README: all listed values are machine-learned estimates of what the stated method would give and should not be cited as calculations or measurements. Some random noise has been added.

For a monovacancy with two Be and two Ge substituted in its first shell in silicon, the surrogate HSE06 total neutral-cluster binding energy is 4.0 eV.
Estimated binding energy (cost of moving the two defects far apart, all species neutral) for germanium with an extra Fe atom between lattice sites sitting right next to one Hf atom in an interstitial position (surrogate HSE06): 2.0 eV.
Based on surrogate HSE06, the total cluster binding energy for a vacancy with one P and three S on neighbouring lattice sites in Ge (remark: all defects neutral) is estimated at 8.0 eV.
Going by surrogate HSE06, the capture energy (drop in energy on adding one neutral interstitial to the neutral cluster) for a vacancy with one Al on neighbouring lattice sites in Ge (Fd-3m) with the Zr interstitial attached should be 2.2 eV.
The binding energy of the added interstitial for the defect in Si (Fd-3m) made by adding a single Ru interstitial to a vacant site bordered by three Al in substitutional positions (remark: all defects neutral), according to surrogate HSE06, is 2.6 eV.
